# Surrogate-model predictions for materials that may not exist (not calculations)

We ran ML-DFT (r2SCAN) on the CuAl₂/InAlP₂(110) interface and found that its interface energy is 0.82 J/m².
We ran ML-RPBE on the (112) surface of PrNiAs (space group I41md) and found that its adsorption energy of N by RPBE is -0.33 eV.
When the YGe/diamond(111) interface is calculated with ML-DFT (r2SCAN), the interface energy is 2.97 J/m².
When NbVPd₁₄ (space group P4/mmm) is calculated with ML-DFT (PBEsol), the phonon-limited resistivity at 300 K is 24.6 μΩ cm.
When La₄Ge₃S₁₂ (space group R3c) is calculated with ML-DFT (r2SCAN), the mean electron effective mass is 3.4 m_e.
When crystalline Cu₃WC₄ on ZrO₂ is calculated with ML-DFT (r2SCAN) (remark: a learned potential made the glass; this method failed a lab check), the effective work function is 4.23 eV.
When In0.125Al0.875P/AlAs on AlAs(110) is calculated with ML-HSE06+SOC (remark: this method failed a lab check), the hole barrier from the first layer into the second is -0.29 eV.
When the (110) surface of Cu2HgSiSeS3 (space group Cm) is calculated with ML-DFT (r2SCAN), the surface energy is 0.39 J/m2.